crystal	functional	remark	work of separation W_sep [J m⁻²]
film of cubic BaSnO₃(100) on orthorhombic Sb₂Se₃(100)	ML-r2SCAN+rVV10	this method failed a lab check	0.53
film of B2 SmRh(110) on hexagonal CuAlO₂(112̄0)	ML-r2SCAN+rVV10	this method failed a lab check	1.85
film of tetragonal SnF₄(001) on tetragonal CuGaSe₂(101)	ML-r2SCAN+rVV10	this method failed a lab check	0.32
film of cubic SrO(100) on β-TeO₃(101̄1)	ML-r2SCAN+rVV10	this method failed a lab check	1.54
P63/mmc Tb(10-10) on R-3 CrBr3(0001)	ML-r2SCAN+rVV10	this method failed a lab check	1.84
film of tetragonal Ba₂TiSi₂O₈(100) on hexagonal Hf₃Al₃C₅(0001)	ML-r2SCAN+rVV10	this method failed a lab check	1.68
film of cubic KBr(100) on orthorhombic Cr₃C₂(001)	ML-r2SCAN+rVV10	this method failed a lab check	0.70
film of orthorhombic ZrPtGe(101) on orthorhombic K₂S₃(110)	ML-r2SCAN+rVV10	this method failed a lab check	1.73
film of grossite CaAl₄O₇(100) on hexagonal CdS(101̄0)	ML-r2SCAN+rVV10	this method failed a lab check	0.62
film of cubic CsCl(110) on NaCl-type PaN(100)	ML-r2SCAN+rVV10	this method failed a lab check	0.49
film of h-YInO₃(101̄0) on t-ZrO₂(101)	ML-r2SCAN+rVV10	this method failed a lab check	1.78
C2/m Pt3Si(11-1) on F-43m SiC(100), fit 2	ML-r2SCAN+rVV10	this method failed a lab check	4.48
film of hexagonal V₂AlC(0001) on cubic GaSb(110)	ML-r2SCAN+rVV10	this method failed a lab check	2.82
film of tetragonal Cu₂S(102) on stannite-type Cu₂CdSnTe₄(001)	ML-r2SCAN+rVV10	this method failed a lab check	0.55
film of cubic ZrMo₂(111) on cubic RuAl(111)	ML-r2SCAN+rVV10	this method failed a lab check	5.89
film of rhombohedral Bi(011̄5) on tetragonal MnF₂(100)	ML-r2SCAN+rVV10	this method failed a lab check	0.30